- Cs₂KBi₂Br₉ in P222₁: ML-DD-r2SCANH with spin-orbit coupling estimated electronic band gap 3.7 eV